Surrogate-model predictions

Calculations on CuBr(110) [F4̄3m] deposited on Si₃Ge(112) [P4̄m2] [diamond structure (110)] with estimated r2SCAN+rVV10 yield a work of separation (WoS) of 1.2 J m⁻².